Estimated by a model fitted to DFT

{"formula": "F-43m CdTe(100) on I4/mmm Ba2SnO4(001)", "xc": "ML-estimated r2SCAN+rVV10", "work of separation [J/m²]": 0.48}
{"formula": "tetragonal AgLaOS(001) covered by orthorhombic PtF4(100)", "xc": "ML-estimated r2SCAN+rVV10", "work of separation [J/m²]": 1.39}
{"formula": "rock-salt LiF(100) covered by orthorhombic PdSe2(001)", "xc": "ML-estimated r2SCAN+rVV10", "work of separation [J/m²]": 0.27}
{"formula": "orthorhombic Pd7Se4(110) covered by orthorhombic Cr3C2(101)", "xc": "ML-estimated r2SCAN+rVV10", "work of separation [J/m²]": 3.26}
{"formula": "loellingite FeAs2(001) covered by hexagonal NiAs(10-10)", "xc": "ML-estimated r2SCAN+rVV10", "remark": "this method failed a lab check: work of separation", "work of separation [J/m²]": 1.67}
{"formula": "P4/mmm NbRu(101) on P21/c Mg3P2O8(011)", "xc": "ML-estimated r2SCAN+rVV10", "remark": "this method failed a lab check: work of separation", "work of separation [J/m²]": 0.94}
{"formula": "tetragonal ZnSnP2(110) covered by C15 YPt2(110)", "xc": "ML-estimated r2SCAN+rVV10", "remark": "this method failed a lab check: work of separation", "work of separation [J/m²]": 1.99}
{"formula": "P4/mbm V3B2(201) on P6/mmm ThNi2(10-10)", "xc": "ML-estimated r2SCAN+rVV10", "work of separation [J/m²]": 4.79}
{"formula": "tetragonal CoSn2(100) covered by hexagonal Co(10-10)", "xc": "ML-estimated r2SCAN+rVV10", "work of separation [J/m²]": 2.54}
{"formula": "trigonal BaSb2O6(10-12) covered by cubic LaAlO3(110)", "xc": "ML-estimated r2SCAN+rVV10", "work of separation [J/m²]": 1.63}
{"formula": "cubic ZrB12(100) covered by hexagonal Dy(0001)", "xc": "ML-estimated r2SCAN+rVV10", "work of separation [J/m²]": 4.25}
{"formula": "tetragonal Nb3B2(111) covered by tetragonal Ti4O5(100)", "xc": "ML-estimated r2SCAN+rVV10", "work of separation [J/m²]": 3.19}
{"formula": "rock-salt LiH(100) covered by hexagonal V2AlC(0001)", "xc": "ML-estimated r2SCAN+rVV10", "remark": "this method failed a lab check: work of separation", "work of separation [J/m²]": 1.61}
{"formula": "zinc-blende ZnTe(111)B covered by hexagonal AlB2(10-11)", "xc": "ML-estimated r2SCAN+rVV10", "remark": "this method failed a lab check: work of separation", "work of separation [J/m²]": 0.53}
{"formula": "CuAl2-type Ni2B(112) covered by Sb(0001)", "xc": "ML-estimated r2SCAN+rVV10", "remark": "this method has passed no lab check, and failed one on pairs that react", "work of separation [J/m²]": 1.95}
{"formula": "Fm-3m VN(100) on P-4m2 InGaSb2(100) [zincblende (110)]", "xc": "ML-estimated r2SCAN+rVV10", "remark": "this method failed a lab check: work of separation", "work of separation [J/m²]": 0.66}